Machine-learning estimates, not calculations

bromellite (BeO), Na(Be)–Li(i) complex
functional: ML-predicted DFT-HSE06
remark: shallow levels aren't counted
(0/2−) transition level above the valence band: 8.82 eV

cubic In2O3, K(In)–Mg(In) complex
functional: ML-estimated DFT-HSE06
remark: shallow levels aren't counted
(2−/3−) triple acceptor level above the valence band: 2 eV

Si2N2O [Cmc21], Se on N's site next to a vacancy of O
functional: estimated DFT-HSE06
binding energy of the complex (neutral defects, positive = bound): 1.27 eV

monoclinic ZrO2, tin interstitial migration, q = +2
functional: estimated DFT-HSE06
migration barrier: 2.41 eV

monoclinic HfO2 [P21/c], Li on Hf's site next to W on Hf's site
functional: ML-estimated DFT-HSE06
remark: shallow levels aren't counted
(2+/1+) double donor level above the valence band: 0.7 eV

C-type Sc2O3, P(O)–H(i) complex
functional: ML-predicted DFT-HSE06
remark: shallow levels aren't counted
(2+/0) transition level above the valence band: 2.27 eV

tetragonal strontium titanium oxide [I4/mcm], pair made of an O-site vacancy and a K substitutional on Ti
functional: estimated DFT-HSE06
binding energy of the complex (EF at midgap, positive = bound): 0.83 eV

zinc-blende GaSb, Co(i)–Li(i) complex
functional: ML-DFT-HSE06
binding energy of the complex (Co(i)¹⁺ + Li(i)¹⁺ + 2 e⁻ → (Co(i)–Li(i))⁰, positive = bound): 0.1 eV

hexagonal La2O3, W(La)–F(i) complex
functional: estimated DFT-HSE06
binding energy of the complex (W(La)¹⁺ + F(i)¹⁻ → (W(La)–F(i))⁰, positive = bound): 0.44 eV

β-Ga2O3, C(Ga)–F(i) complex
functional: estimated DFT-HSE06
remark: shallow levels aren't counted
(1+/0) donor level above the valence band: 1.35 eV

bulk 2H-WS2, silicon interstitial migration, q = -2
functional: ML-estimated DFT-r2SCAN
migration barrier: 1.14 eV

θ-Al2O3, Nb(Al)–Si(Al) complex
functional: ML-estimated DFT-HSE06
binding energy of the complex (neutral defects, positive = bound): 0.83 eV

ordered ferroelectric ZrHfO4, iodine interstitial migration, q = +1
functional: surrogate DFT-r2SCAN
migration barrier: 1.1 eV

zinc-blende GaAs [F-43m], Si on As's site next to interstitial Be
functional: surrogate DFT-HSE06
binding energy of the complex (neutral defects, positive = bound): 1.68 eV

zinc-blende InP [F-43m], La(In)–S(P) complex
functional: estimated DFT-HSE06
binding energy of the complex (La(In)⁰ + S(P)¹⁺ → (La(In)–S(P))¹⁺, positive = bound): 0.15 eV

TiO2 [I41/amd], Au migration by the interstitial mechanism, anatase, charge +2
functional: ML-predicted DFT-r2SCAN
migration barrier: 1.35 eV